| formula | symmetry | method | result |
|---|---|---|---|
| Ca4LaY3Se8 | R-3m | ML-r²SCAN+rVV10 | plasma frequency 4.03 eV |
| IrFeCaO<sub>5</sub> | Pbca | ML-r2SCAN meta-GGA | plasma frequency 0.76 eV |
| Sn<sub>6</sub>Au<sub>2</sub>Ag | C2/m | ML-r2SCAN meta-GGA | plasma frequency 5.20 eV |
| GaPt<sub>2</sub>Sr<sub>4</sub>Si<sub>5</sub> | P-6m2 | ML-r2SCAN meta-GGA | plasma frequency 3.81 eV |
| IrMn<sub>3</sub> | P6<sub>3</sub>22 | ML-r2SCAN meta-GGA | plasma frequency 2.96 eV |
| WCu<sub>12</sub>Cr<sub>2</sub>V | P4mm | ML-r2SCAN meta-GGA | plasma frequency 3.08 eV |
| Mg<sub>3</sub>Ta | Fm-3m | ML-r²SCAN, from the Fermi surface | mean plasma frequency 4.52 eV |
| BaTa14Mn3As3P8 | P4mm | ML-r2SCAN meta-GGA | plasma frequency 2.61 eV |
| InHf<sub>12</sub>Ba<sub>4</sub> | R-3 | ML-r2SCAN meta-GGA | plasma frequency 1.87 eV |
| Mg<sub>12</sub>Ge<sub>5</sub>Ga<sub>2</sub> | C2/m | ML-r2SCAN meta-GGA | plasma frequency 2.86 eV |
| Sn<sub>4</sub>SbTe<sub>2</sub> | R-3m | ML-r2SCAN meta-GGA | plasma frequency 1.93 eV |
| Pt<sub>5</sub>BaGe<sub>3</sub> | Cmcm | ML-r2SCAN meta-GGA | plasma energy in r2SCAN 3.02 eV |
| Pt<sub>2</sub>NiLa<sub>3</sub> | Pnma | ML-r2SCAN meta-GGA | plasma frequency 2.23 eV |
| Fe3Ir | Fm-3m | ML-r2SCAN meta-GGA | plasma frequency 5.52 eV |
| PtBi<sub>2</sub>AgO<sub>6</sub> | R3 | ML-r2SCAN meta-GGA | plasma frequency 1.18 eV |
| Sn3As2Ru | P4/mmm | ML-r2SCAN meta-GGA | plasma frequency 5.46 eV |